# Estimates from a network trained on simulations for possibly hypothetical materials

1. K₄Tl₃GaO₈ (No. 166): ML-r2SCAN electron mass (in the ab plane) 0.30 m_e